Surrogate-model predictions

Compound & Method & Remark & Separation work [J/m^2] \\
\hline
HfRu(110) [Pm-3m]/LaAlO$_3$(10-14) [R-3c] interface & estimated r2SCAN+rVV10 & this method failed a lab check: work of separation & 2.23 \\
CaAg(010) [Cmcm]/Nb(110) [Im-3m] interface & estimated r2SCAN+rVV10 & - & 1.87 \\
V$_2$AlC(0001) [P6$_3$/mmc]/ScAs(100) [Fm-3m] interface & estimated r2SCAN+rVV10 & - & 3.04 \\
P213 PtAl(100) on P6222 TaGe2(10-10) & estimated r2SCAN+rVV10 & - & 2.51 \\
Pm-3n Nb3Te(110) on P42/n Nb3Si(110) & estimated r2SCAN+rVV10 & - & 4.78 \\
P4/mbm V3B2(201) on Pnma Cr3C2(001) & estimated r2SCAN+rVV10 & - & 5.49 \\
HoRh(111) [Pm-3m]/SiO$_2$(101) [P4$_1$2$_1$2] interface & estimated r2SCAN+rVV10 & this method failed a lab check: work of separation & 3.23 \\
WN(10-10) [P-6m2]/Cr(100) [Im-3m] interface & estimated r2SCAN+rVV10 & - & 3.78 \\